Surrogate-model predictions

cubic Mo(100)/tetragonal Cr5B3(001) stack by estimated r2SCAN+rVV10 → work of separation 5.56 J/m2
cubic LiGa(111)/hexagonal Nd(0001) stack by estimated r2SCAN+rVV10 → work of separation 1.46 J/m2